Neural-network predictions for possibly hypothetical materials:

Q: What does ML-r2SCAN give for ScRu2Si2 [I4/mmm] (remark: without LO-TO splitting)?
A: The highest Γ-point phonon frequency is 448 cm^-1.

Q: What does ML-r2SCAN give for amorphous Al64Si36 oxide (remark: a learned potential made the glass)?
A: The DC dielectric constant is 6.61.

Q: What does ML-r2SCAN give for V2Co2Au [P4/mbm]?
A: The K0 is 188 GPa.

Task: estimate the ML-r2SCAN+rVV10 result for Y3RuSb6 [P1].
Answer: modulus of rigidity 35.8 GPa

Q: What does ML-HSE06 with spin–orbit coupling give for In0.5Al0.1875Ga0.3125As/Al0.1875Ga0.8125As0.25P0.75 on InP(001) (remark: this method failed a lab check)?
A: The band offset VBM(In0.5Al0.1875Ga0.3125As) − VBM(Al0.1875Ga0.8125As0.25P0.75) is -0.03 eV.

Q: What does ML-r2SCAN with HSE06 band edges give for the TiPdGe–GaN(10-10) interface (remark: this method failed a lab check)?
A: The Ec − EF at the interface is 0.69 eV.

Q: What does ML-r2SCAN+rVV10 with HSE06 band edges give for Bi(0001) on PbWO4(101) (scheelite structure)?
A: The Ec − EF at the interface is 2.06 eV.

Task: estimate the ML-r2SCAN result for ZnRh3O6 [Cmmm].
Answer: plasma energy ħω_p 2.04 eV

Task: estimate the ML-r2SCAN result for Co15CuSi8 [I-4m2].
Answer: estimated Eg 0.00 eV

Task: estimate the ML-r2SCAN+rVV10 result for melt-quenched amorphous silicon lanthanum boron oxynitride (Si0.87La0.07B0.06O1.659N0.184) (remark: a learned potential made the glass).
Answer: density (d) 2.62 g/cc

Task: estimate the ML-r2SCAN+rVV10 result for melt-quenched amorphous Al0.51Ge0.25Zn0.24Ox (remark: a learned potential made the glass).
Answer: formation energy -2.46 eV/atom

Q: What does ML-r2SCAN give for HgTiO3 [R3c]?
A: The εs is 75.